Q: What does ML-r2SCAN with HSE06's shift give for a-Ga–Ge–As (14 at.% Ga, 51 at.% Ge and 35 at.% As) (remark: a learned potential made the glass; this method failed a lab check)?
A: The estimated Tauc gap is 0.7 eV.

Task: estimate the ML-r2SCAN with HSE06's shift result for a-Si–Sb–Te (22 at.% Si, 66 at.% Sb and 12 at.% Te) (remark: a learned potential made the glass; this method failed a lab check).
Answer: estimated Tauc gap 0.3 eV

Task: estimate the ML-r2SCAN with HSE06's shift result for a-Zr$_{0.34}$Bi$_{0.35}$Hf$_{0.25}$Si$_{0.06}$O$_x$ (remark: a learned potential made the glass; this method failed a lab check).
Answer: estimated Tauc gap 3.9 eV

Task: estimate the ML-r2SCAN with HSE06's shift result for amorphous titanium silicon oxide (Si/(Ti+Si) = 0.21) (remark: a learned potential made the glass; this method failed a lab check).
Answer: estimated Tauc gap 4.2 eV

Task: estimate the ML-r2SCAN with HSE06's shift result for a-Sn$_{0.58}$Ga$_{0.19}$W$_{0.15}$Ge$_{0.08}$O$_x$ (remark: a learned potential made the glass; this method failed a lab check).
Answer: estimated Tauc gap 3.3 eV

Q: What does ML-r2SCAN with HSE06's shift give for a-Sn–Si–As–Sb (16 at.% Sn, 23 at.% Si, 27 at.% As and 34 at.% Sb) (remark: a learned potential made the glass; this method failed a lab check)?
A: The estimated Tauc gap is 0.3 eV.

Q: What does ML-r2SCAN with HSE06's shift give for a-Al-Si-O-N (cation ratio Al:Si = 65:35, N/(N+O) = 0.22) (remark: a learned potential made the glass; this method failed a lab check)?
A: The estimated Tauc gap is 5.4 eV.

Task: estimate the ML-r2SCAN with HSE06's shift result for a-Mg–Ge–Te–Se (5 at.% Mg, 13 at.% Ge, 26 at.% Te and 56 at.% Se) (remark: a learned potential made the glass; this method failed a lab check).
Answer: estimated Tauc gap 1.1 eV

Task: estimate the ML-r2SCAN with HSE06's shift result for amorphous Te38Zr36Al26 oxide (remark: a learned potential made the glass; this method failed a lab check).
Answer: estimated Tauc gap 4.0 eV

Task: estimate the ML-r2SCAN with HSE06's shift result for a-Lu–Ge–Se (7 at.% Lu, 33 at.% Ge and 60 at.% Se) (remark: a learned potential made the glass; this method failed a lab check).
Answer: estimated Tauc gap 1.5 eV

Q: What does ML-r2SCAN with HSE06's shift give for a-Ta$_{0.65}$Zr$_{0.24}$Hf$_{0.11}$O$_x$ (remark: a learned potential made the glass; this method failed a lab check)?
A: The estimated Tauc gap is 4.7 eV.

Task: estimate the ML-r2SCAN with HSE06's shift result for a-SnLaTeO$_x$ (Sn:La:Te = 78:14:8) (remark: a learned potential made the glass; this method failed a lab check).
Answer: estimated Tauc gap 2.8 eV

Task: estimate the ML-r2SCAN with HSE06's shift result for amorphous Hf60Y29Zr11 oxide (remark: a learned potential made the glass; this method failed a lab check).
Answer: estimated Tauc gap 5.4 eV

Q: What does ML-r2SCAN with HSE06's shift give for a-Ge–Si–Se–S (37 at.% Ge, 3 at.% Si, 41 at.% Se and 19 at.% S) (remark: a learned potential made the glass; this method failed a lab check)?
A: The estimated Tauc gap is 1.5 eV.

Q: What does ML-r2SCAN with HSE06's shift give for a-Ti$_{0.59}$Mg$_{0.41}$O$_x$ (remark: a learned potential made the glass; this method failed a lab check)?
A: The estimated Tauc gap is 4.3 eV.

Task: estimate the ML-r2SCAN with HSE06's shift result for a-Hf$_{0.59}$Ta$_{0.27}$Ba$_{0.14}$O$_x$ (remark: a learned potential made the glass; this method failed a lab check).
Answer: estimated Tauc gap 5.1 eV